Within ML-r²SCAN, Li2Sc2Ge4PbS11 (Pna21) is found to have a phonon free energy Fph(200 K) of 20.5 meV/atom.
Within ML-r²SCAN, HfCo2Ge2 (hafnium cobalt germanide) (I4/mmm) is found to have a phonon free energy Fph(200 K) of 14.8 meV/atom.
Y2TeS2 (Immm) was studied in ML-r2SCAN+rVV10, where its phonon free energy Fph(200 K) equals 4.7 meV/atom.
Within ML-r2SCAN+rVV10, RaMg12ScAgTe12Se3 (P21/m) is found to have a phonon free energy Fph(200 K) of -4.6 meV/atom.
Sr4TeSe3 (R-3m) was studied in ML-r2SCAN+rVV10, where its phonon free energy Fph(200 K) equals -11.1 meV/atom.
Within ML-r2SCAN+rVV10, NaPrTe2 (sodium praseodymium telluride) (Fd-3m) is found to have a phonon free energy Fph(200 K) of -18.8 meV/atom.
CrTiO3 (chromium titanium oxide) (P1) was studied in ML-r2SCAN+U, where its phonon free energy Fph(200 K) equals 68.2 meV/atom.
Sr6ScIr2O12 (strontium scandium iridium oxide) (C2/m) was studied in ML-r²SCAN, where its phonon free energy Fph(200 K) equals 38.9 meV/atom.
Within ML-r²SCAN, Na2CaP4O12 (P4/nbm) is found to have a phonon free energy Fph(200 K) of 83.7 meV/atom.
CdNa2Br4 (Fd-3m) was studied in ML-r²SCAN, where its phonon free energy Fph(200 K) equals -18.7 meV/atom.
Within ML-r2SCAN+rVV10, HgMgS2 (R3m) is found to have a phonon free energy Fph(200 K) of 7.8 meV/atom.
ordered Hf0.25Ti0.75SbRh (Pmc21) was studied in ML-r2SCAN+rVV10, where its phonon free energy Fph(200 K) equals 9.7 meV/atom.
Within ML-r²SCAN, cubic Laves phase YbCo2 is found to have a phonon free energy Fph(200 K) of -3.3 meV/atom.
ScPt2 intermetallic (Cmcm) was studied in ML-r²SCAN, where its phonon free energy Fph(200 K) equals -4.4 meV/atom.
Tb3Si2O8I (Cm) was studied in ML-r²SCAN, where its phonon free energy Fph(200 K) equals 60.5 meV/atom.
Within ML-r2SCAN+rVV10, CdInPSe (R3m) is found to have a phonon free energy Fph(200 K) of 0.5 meV/atom.